compound  method  remark  work of separation [J m-2]
P-3m1 Hf2N2S (01-11)/F-43m CdS (110) interface  ML-r2SCAN+rVV10  this method failed a lab check  0.62
Pm-3m PrMg (110)/Pm-3m RuAl (111) interface  ML-r2SCAN+rVV10  this method failed a lab check  3.69